# Surrogate-model predictions (not first-principles results)

Task: estimate the ML-r2SCAN+rVV10 result for fcc Cu (111)/cubic K₂SnCl₆ (100) (remark: this method failed a lab check).
Answer: work of separation 0.24 J/m²

Q: What does ML-r2SCAN+rVV10 give for Cu3Au-type VIr₃ (110)/t-HfO₂ (101) (remark: this method failed a lab check)?
A: The work of separation is 2.22 J/m².

Q: What does ML-r2SCAN+rVV10 give for hexagonal PrBr₃ (101̄0)/cubic pyrochlore Ca₂Ta₂O₇ (110) (remark: this method failed a lab check)?
A: The work of separation is 0.43 J/m².

Q: What does ML-r2SCAN+rVV10 give for I4/m Nb4N5(100) on Imma Zn2SnO4(010) [spinel (110)] (remark: this method failed a lab check)?
A: The work of separation is 2.83 J/m².

Q: What does ML-r2SCAN+rVV10 give for cubic ScB₁₂ (100)/SiO₂ (001) [P4₁2₁2] (remark: this method failed a lab check)?
A: The work of separation is 2.47 J/m².

Task: estimate the ML-r2SCAN+rVV10 result for face-centered cubic Pb (100)/orthorhombic CaTiO₃ (010) (remark: this method failed a lab check).
Answer: work of separation 0.59 J/m²

Task: estimate the ML-r2SCAN+rVV10 result for P21/m HfTe3(10-1) on P4/mmm TiAlN2(001) [rock salt (100)] (remark: this method failed a lab check).
Answer: work of separation 1.45 J/m²

Q: What does ML-r2SCAN+rVV10 give for hexagonal ZnS (101̄0) [4H polytype]/orthorhombic Y₃TaO₇ (110) (remark: this method failed a lab check)?
A: The work of separation is 1.05 J/m².

Q: What does ML-r2SCAN+rVV10 give for rhombohedral Sr₂NI (101̄4)/β-BeO₂H₂ (001) (remark: this method failed a lab check)?
A: The work of separation is 0.73 J/m².

Q: What does ML-r2SCAN+rVV10 give for cubic Li₂S (111)/TiO₂ (100) [P4₂/mnm], coincidence cell 2 (remark: this method failed a lab check)?
A: The work of separation is 0.39 J/m².

Q: What does ML-r2SCAN+rVV10 give for face-centered cubic Al (100)/rhombohedral ZnPdF₆ (0001) (remark: this method failed a lab check)?
A: The work of separation is 6.00 J/m².

Task: estimate the ML-r2SCAN+rVV10 result for orthorhombic Cu₂ZnSiS₄ (010)/orthorhombic SrH₂ (001) (remark: this method failed a lab check).
Answer: work of separation 0.79 J/m²